# Learned estimates of DFT results for known or invented materials (not simulated directly)

ML-r²SCAN+rVV10 run on monoclinic Cs₂LaPuS₄ (P2/m, no. 10) finished: E_form = -2.1 eV atom⁻¹
ML-r²SCAN run on amorphous SiTaAlON (22.2 at.% Si, 8.4 at.% Ta, 3 at.% Al, 59 at.% O and 7.3 at.% N) (remark: a learned potential made the glass) finished: estimated energy gap including band tails = 3.0 eV
ML-r²SCAN+rVV10 run on P6/mmm TiB2(10-11) on R-3m SrCN2(01-12) (remark: this method failed a lab check) finished: work of interfacial separation = 1.0 J/m^2
an ML model of the study of adsorption in HSE06 (starting from r²SCAN's structures) run on tetragonal Co₂PdPt (P4/nmm, no. 129), (100) slab finished: hybrid-DFT (HSE06) adsorption energy for *H = -0.6 eV
ML-r²SCAN run on orthorhombic ordered Y₅Si₁.₂Ge₀.₈Se (Pmm2, no. 25) finished: E_form = -1.0 eV atom⁻¹
ML-r²SCAN with HSE06 band edges run on interface between MgIr₂ and InGaAs₂(001) (remark: this method failed a lab check) finished: n-SBH = -0.1 eV
ML-r²SCAN+rVV10 run on orthorhombic B₃CsSe₅ (P2₁2₁2₁, no. 19), (011) slab finished: ionization potential (IP) = 4.7 eV
ML-r²SCAN run on tetragonal AuGa₂Ni (P4/mmm, no. 123) finished: G = 23 GPa
ML-r²SCAN+U run on EuLaMnMoO6 (Pc) finished: E_form = -2.9 eV atom⁻¹
ML-HSE06 + SOC run on Al0.3125Ga0.6875As/In0.0625Ga0.9375As on GaAs(001) (remark: this method failed a lab check) finished: VBM of the first layer relative to the second layer = -0.2 eV
ML-r²SCAN run on monoclinic Al₃IrTi₁₀ (Pm, no. 6), Al_Ti–Ti_Al double antisite, charge: 0 finished: E_f (close antisite pair) = 0.0 eV
an ML model of a dielectric-dependent hybrid + SOC run on SrHfO3/K0.5Ag0.5TaO3 on Sr0.5Pb0.5Sn0.75Ti0.25O3(001) (remark: this method failed a lab check) finished: CBM of the second layer relative to the first layer = -2.2 eV
ML-r²SCAN run on monoclinic Cs₂Mo₃O₁₂Si (C2, no. 5) finished: effective mass of electrons = 10 m₀
ML-r²SCAN run on Be₃Nb/ZrO₂ stack (remark: a learned potential made the glass) finished: work of separation W_sep without relaxation = 3.4 J/m^2
ML-r²SCAN run on Zr6SiBi2 (P-62m) finished: estimated E_g = 0.0 eV
ML-r²SCAN run on Ir₃Be/ZrO₂ stack (remark: a learned potential made the glass) finished: work of separation W_sep without relaxation = 2.7 J/m^2
ML-r²SCAN run on a-SiO₂/a-HfO₂ heterostructure with a ternary oxide interlayer of 75 cation% Nd and 25 cation% Yb (remark: a learned potential made the glass; this method failed a lab check; the HfO2 is largely crystalline) finished: gate threshold voltage shift = -0.51 V
ML-HSE06 run on CaZn4In2Ga4O14 (P-3) finished: estimated E_g = 3.2 eV
ML-HSE06 + SOC run on interface of AlₓGa₁₋ₓAs (x = 0.0625) with InₓGa₁₋ₓAs (x = 0.3125), pseudomorphic on GaAs(001) (remark: this method failed a lab check) finished: CBM of the second layer relative to the first layer = -0.3 eV
ML-HSE06 run on FrNa6Mn2F11 (P-1) finished: high-frequency relative permittivity = 2.0
ML-r²SCAN+rVV10 run on orthorhombic GePt₄S₈Se₄Ta₂ (Pbam, no. 55) (remark: without LO-TO splitting) finished: highest Γ-point phonon frequency = 394 cm-1
ML-r²SCAN+rVV10 run on cubic ordered KTe₀.₅Se₁.₅ (P2₁3, no. 198) finished: effective mass of electrons = 2.3 m₀
ML-r²SCAN run on tetragonal AgHg₃Pd₄ (P4/mmm, no. 123), (110) slab finished: work function φ = 4.6 eV
ML-r²SCAN run on ThMoB4 (Cmmm) finished: E_form = -0.6 eV atom⁻¹
ML-r²SCAN run on hexagonal Cu₂Ni₃Tb (P6/mmm, no. 191) finished: G = 69 GPa
ML-HSE06 run on rhombohedral Bi₂CaHfO₆ (R3, no. 146), chromium at the hafnium position (remark: further charges may be stable) finished: acceptor ionization energy (0/−) = 1.3 eV
ML-r²SCAN run on Ca₃Re/ZrO₂ stack (remark: a learned potential made the glass) finished: work of separation W_sep without relaxation = 3.3 J/m^2
ML-r²SCAN+rVV10 with HSE06 band edges run on TiAl(101)/β-NaFeO2-type MgSiN₂(100) interface finished: n-SBH = 2.6 eV
ML-r²SCAN run on trigonal Cr₂Nb₂Ti₃ (P3̄1m, no. 162) finished: plasma energy ħω_p = 3.2 eV
ML-r²SCAN+U run on Na2BiCrF8 (P42) finished: m_h* = 19 m₀
ML-r²SCAN+rVV10 run on Pt(111)/CuS(0001) interface, fit 2 (remark: this method failed a lab check) finished: work of interfacial separation = 2.2 J/m^2
ML-r²SCAN run on rhombohedral CrInO₃ (R3̄, no. 148), (011̄2) slab finished: surface formation energy = 1.4 J/m^2